Predictions of a model fitted to DFT for known or invented materials:

formula; symmetry; functional; E_f [eV per atom]
Ag₂CrO₂; P3̄m1; ML-r2SCAN+U; -1.25